In0.1875Al0.6875Ga0.125As0.5Sb0.5/InSb interface, strained to GaAs (001) | ML-HSE06+SOC (remark: this method failed a lab check) | hole barrier from In0.1875Al0.6875Ga0.125As0.5Sb0.5 into InSb -1.01 eV